These calculated values have been blurred a little, so none is exact.

The approximate HSE06 prediction for the (0 0 1) in-plane migration barrier of diffusion of Al-site Sn via Al vacancies in aluminium oxide (R-3c, corundum, q = -2) (remark: 1 of the search's elastic bands or relaxations gave no result, which could hide a lower path) is 1.9 eV.
Entry for K(i) diffusion in ordered In0.5Ga0.5As (P-4m2, ordered zinc-blende, q = +1): approximate HSE06 energy barrier for three-dimensional migration = 0.90 eV.
Using approximate r²SCAN, we find that the energy barrier for three-dimensional migration for Fe migration by the interstitial mechanism in Cu2O (Pn-3m, cuprite, charge +1, unpaired electrons: 3) (remark: The search reached its limit of time before it had tried every likely hop, so a lower path is likelier than usual; The lowest form's or the saddle's largest moves, in the smaller cell and then in HSE06, add up to over 0.8 Å, so HSE06's value is less sure) is 0.6 eV.
The approximate HSE06 prediction for the energy barrier for migration along [0 1 0] of Ni(i) diffusion in gallia (C2/m, β-phase, q = +2, unpaired electrons: 2) is about 0.53 eV.
What does approximate r²SCAN give for the energy barrier for three-dimensional migration of Ge migration by the interstitial mechanism in CaF2 (Fm-3m, fluorite-type, charge 0)? 0.45 eV.
The approximate r²SCAN data give the (0 0 1) in-plane migration barrier for Pd(i) diffusion in carborundum (P63mc, 4H, q = 0) as about 0.86 eV.
The value we adopt for the approximate r²SCAN energy barrier for three-dimensional migration of diffusion of Ru-site Mn via Ru vacancies in ruthenium metal (P63/mmc, hcp) is about 2.53 eV.
What does approximate r²SCAN give for the energy barrier for three-dimensional migration of Zn(i) diffusion in yttrium(III) oxide (Ia-3, bixbyite, q = 0) (remark: In r2SCAN a form with the displaced host atom further from the guest, or the host further rearranged, lies up to 0.4 eV below the lowest compact form)? 0.2 eV.
System: Li migration by the interstitial mechanism in BeO (P63mc, wurtzite, charge +1); functional: approximate r²SCAN; (0 0 1) in-plane migration barrier: 0.81 eV.
Property: energy barrier for migration along [0 0 1]; system: B(i) diffusion in germanium oxide (P42/mnm, rutile, q = +3); approximate HSE06 value: about 1.06 eV.
For Co(i) diffusion in gallium(III) nitride (P63mc, wurtzite, q = +2, unpaired electrons: 3), the (0 0 1) in-plane migration barrier expected from approximate HSE06 is 1.5 eV.
Estimated energy barrier for three-dimensional migration for diffusion of Mg-site Ti via Mg vacancies in magnesia (Fm-3m, rock-salt, q = 0) (approximate HSE06): about 2.80 eV.
The approximate HSE06 value of the energy barrier for migration along [0 0 1] for Hf migration by the interstitial mechanism in TiO2 (P42/mnm, rutile, charge +4) (remark: In r2SCAN a form with the displaced host atom further from the guest, or the host further rearranged, lies up to 0.6 eV below the lowest compact form) is about 1.8 eV.
The predicted (0 0 1) in-plane migration barrier for Te migration by the vacancy mechanism in SiC (P63mc, 4H, on Si's site, paired with a vacancy of Si, charge -2), using approximate HSE06, is 5.09 eV.
In this work, the energy barrier for three-dimensional migration for Sb migration by the interstitial mechanism in ZnTe (F-43m, zinc-blende, charge -1) (remark: The final single points moved r2SCAN's barrier by +0.14 eV, so it depends on the k-points, or on which electronic state a run finds) at the approximate HSE06 level is 0.5 eV.
In this work, the energy barrier for migration along [0 0 1] for Mo(i) diffusion in gallia (C2/m, β-phase, q = +4, unpaired electrons: 2) (remark: r2SCAN's barrier changed by +0.31 eV from the smaller supercell to the larger, so it may not be converged in the cell's size; In r2SCAN a form with the displaced host atom further from the guest, or the host further rearranged, lies up to 0.3 eV below the lowest compact form) at the approximate r²SCAN level is 0.94 eV.
[approximate r²SCAN] The energy barrier for migration along [0 1 0] for Ni migration by the interstitial mechanism in YF3 (Pnma, orthorhombic, charge +2, unpaired electrons: 2) is about 1.54 eV.
